Task: estimate the ML-r²SCAN result for orthorhombic Ru₂SnY₂ (Immm, orthorhombic).
Answer: ε2^inter(1.25 eV) 26.3

Q: What does ML-r²SCAN give for orthorhombic ordered Hf₀.₅Ti₀.₅Si (Pmc2₁, orthorhombic)?
A: The ε2^inter(1.25 eV) is 31.5.

Task: estimate the ML-r²SCAN result for Ca8Mg2Ni (C2/m).
Answer: ε2^inter(1.25 eV) 14.9

Q: What does ML-r²SCAN give for tetragonal Co₄Ge₃InY₂ (P-4m2, tetragonal)?
A: The ε2^inter(1.25 eV) is 25.8.